ML-r2SCAN with HSE06's shift gives amorphous Ge28La10Te62 (remark: a learned potential made the glass; this method failed a lab check) an estimated Tauc gap of 0.65 eV. ML-r2SCAN with HSE06's shift predicts that Se63Ge28S9 glass (remark: a learned potential made the glass; this method failed a lab check) has an estimated Tauc gap of 1.77 eV. ML-r2SCAN with HSE06's shift predicts that ZnO-Nb2O5-TeO2-SiO2 glass (molar ratio 34.9:16.3:30.2:18.6) (remark: a learned potential made the glass; this method failed a lab check) has an estimated Tauc gap of 4.07 eV. ML-r2SCAN with HSE06's shift predicts that Se62Zr25Al13 glass (remark: a learned potential made the glass; this method failed a lab check) has an estimated Tauc gap of 2.06 eV. ML-r2SCAN with HSE06's shift predicts that Se61Sb22S17 glass (remark: a learned potential made the glass; this method failed a lab check) has an estimated Tauc gap of 1.30 eV. ML-r2SCAN with HSE06's shift gives Sr64Sb33Pd3 glass (remark: a learned potential made the glass; this method failed a lab check) an estimated Tauc gap of 1.77 eV. ML-r2SCAN with HSE06's shift gives amorphous Zr69P12Ca10Y9 oxide (remark: a learned potential made the glass; this method failed a lab check) an estimated Tauc gap of 5.26 eV. ML-r2SCAN with HSE06's shift gives amorphous W56Se33Na11 oxide (remark: a learned potential made the glass; this method failed a lab check) an estimated Tauc gap of 4.02 eV. ML-r2SCAN with HSE06's shift gives K52S25Sb16Te7 glass (remark: a learned potential made the glass; this method failed a lab check) an estimated Tauc gap of 1.90 eV. ML-r2SCAN with HSE06's shift predicts that ZrO2-La2O3-Ta2O5 glass (molar ratio 73.4:18.4:8.2) (remark: a learned potential made the glass; this method failed a lab check) has an estimated Tauc gap of 5.08 eV. ML-r2SCAN with HSE06's shift gives amorphous B43Al37Au20 oxide (remark: a learned potential made the glass; this method failed a lab check) an estimated Tauc gap of 4.30 eV. ML-r2SCAN with HSE06's shift predicts that HfO2-SiO2-La2O3 glass (molar ratio 68.5:21:10.5) (remark: a learned potential made the glass; this method failed a lab check) has an estimated Tauc gap of 5.72 eV. ML-r2SCAN with HSE06's shift gives WO3-Li2O glass (molar ratio 88.9:11.1) (remark: a learned potential made the glass; this method failed a lab check) an estimated Tauc gap of 4.10 eV. ML-r2SCAN with HSE06's shift gives amorphous Si71Mo19Mg10 oxynitride with 17% N (remark: a learned potential made the glass; this method failed a lab check) an estimated Tauc gap of 4.04 eV. ML-r2SCAN with HSE06's shift gives TiO2-TeO2 glass (molar ratio 60:40) (remark: a learned potential made the glass; this method failed a lab check) an estimated Tauc gap of 3.65 eV. ML-r2SCAN with HSE06's shift predicts that PbO-La2O3-BaO glass (molar ratio 79.1:9.9:11) (remark: a learned potential made the glass; this method failed a lab check) has an estimated Tauc gap of 2.55 eV. ML-r2SCAN with HSE06's shift predicts that Se55As25Ge10In10 glass (remark: a learned potential made the glass; this method failed a lab check) has an estimated Tauc gap of 1.45 eV. ML-r2SCAN with HSE06's shift gives Al2O3-GeO2-CaO glass (molar ratio 68.1:16.8:15.1) (remark: a learned potential made the glass; this method failed a lab check) an estimated Tauc gap of 5.06 eV. ML-r2SCAN with HSE06's shift predicts that S78Te12Ga10 glass (remark: a learned potential made the glass; this method failed a lab check) has an estimated Tauc gap of 1.35 eV. ML-r2SCAN with HSE06's shift predicts that Hf0.49Zr0.2Al0.19Ca0.12O0.12N1.11 glass (remark: a learned potential made the glass; this method failed a lab check) has an estimated Tauc gap of 2.86 eV. ML-r2SCAN with HSE06's shift predicts that SiO2-PbO glass (molar ratio 54:46) (remark: a learned potential made the glass; this method failed a lab check) has an estimated Tauc gap of 4.02 eV. ML-r2SCAN with HSE06's shift predicts that amorphous Al69Sr21K10 oxide (remark: a learned potential made the glass; this method failed a lab check) has an estimated Tauc gap of 5.18 eV. ML-r2SCAN with HSE06's shift gives Te60Al29Se11 glass (remark: a learned potential made the glass; this method failed a lab check) an estimated Tauc gap of 1.04 eV. ML-r2SCAN with HSE06's shift predicts that Te72In16Sb12 glass (remark: a learned potential made the glass; this method failed a lab check) has an estimated Tauc gap of 0.69 eV. ML-r2SCAN with HSE06's shift predicts that Se52Ge34As14 glass (remark: a learned potential made the glass; this method failed a lab check) has an estimated Tauc gap of 1.22 eV. ML-r2SCAN with HSE06's shift predicts that As10Te90 glass (remark: a learned potential made the glass; this method failed a lab check) has an estimated Tauc gap of 0.51 eV. ML-r2SCAN with HSE06's shift predicts that amorphous Si69Al31 oxynitride with 23% N (remark: a learned potential made the glass; this method failed a lab check) has an estimated Tauc gap of 5.75 eV. ML-r2SCAN with HSE06's shift gives amorphous As8S92 (remark: a learned potential made the glass; this method failed a lab check) an estimated Tauc gap of 2.44 eV. ML-r2SCAN with HSE06's shift gives Ge58Sb19Se15Te8 glass (remark: a learned potential made the glass; this method failed a lab check) an estimated Tauc gap of 0.34 eV. ML-r2SCAN with HSE06's shift predicts that Si0.82Zr0.18O0.84N0.77 glass (remark: a learned potential made the glass; this method failed a lab check) has an estimated Tauc gap of 3.79 eV. ML-r2SCAN with HSE06's shift predicts that In2O3-WO3-ZnO glass (molar ratio 49.3:29.9:20.9) (remark: a learned potential made the glass; this method failed a lab check) has an estimated Tauc gap of 3.22 eV. ML-r2SCAN with HSE06's shift gives ZrO2-Ta2O5 glass (molar ratio 88.3:11.7) (remark: a learned potential made the glass; this method failed a lab check) an estimated Tauc gap of 4.90 eV.